ML-r2SCAN+rVV10 predicts that non-crystalline Hf₀.₄₈Zr₀.₂₈La₀.₁₄B₀.₁O₁.₈₈ (remark: a learned potential made the glass) has a ΔE_form of -3.64 eV/atom.
ML-r2SCAN+rVV10 predicts that amorphous Ni52Al25Mg23 oxide (remark: a learned potential made the glass) has a ΔE_form of -2.35 eV/atom.
ML-r2SCAN+rVV10 predicts that non-crystalline silicon magnesium oxynitride (Si₀.₈Mg₀.₂O₀.₇₂N₀.₇₂) (remark: a learned potential made the glass) has a ΔE_form of -1.96 eV/atom.
ML-r2SCAN predicts that amorphous Co48Al26Hf17Ta9 (remark: a learned potential made the glass) has a ΔE_form of -0.20 eV/atom.
ML-r2SCAN+rVV10 gives non-crystalline silicon-boron-nitrogen (19 at.% Si, 56 at.% B and 25 at.% N, 2.446 g/cc) (remark: a learned potential made the glass) a ΔE_form of -0.26 eV/atom.
ML-r2SCAN+rVV10 gives non-crystalline Ge₀.₃₆As₀.₃₁Te₀.₂₅S₀.₀₈ (remark: a learned potential made the glass) a ΔE_form of 0.06 eV/atom.
ML-r2SCAN predicts that a-Co₀.₇W₀.₂₁Ta₀.₀₉ (remark: a learned potential made the glass) has a ΔE_form of 0.19 eV/atom.
ML-r2SCAN+rVV10 gives non-crystalline Te₀.₆₃In₀.₃₇ (remark: a learned potential made the glass) a ΔE_form of -0.28 eV/atom.
ML-r2SCAN+rVV10 gives non-crystalline hafnium aluminum zirconium oxynitride (Hf₀.₇₃Al₀.₂₃Zr₀.₀₄O₀.₉₆₂N₀.₆₁₅) (remark: a learned potential made the glass) a ΔE_form of -2.80 eV/atom.
ML-r2SCAN+rVV10 predicts that amorphous Cu43P41Sn16 oxide (remark: a learned potential made the glass) has a ΔE_form of -1.99 eV/atom.
ML-r2SCAN+rVV10 predicts that non-crystalline Se₀.₅₁As₀.₂₈Ge₀.₂₁ (remark: a learned potential made the glass) has a ΔE_form of -0.10 eV/atom.
ML-r2SCAN+rVV10 predicts that non-crystalline In₀.₄₇Si₀.₄₃Zn₀.₁O₁.₆₇ (remark: a learned potential made the glass) has a ΔE_form of -2.32 eV/atom.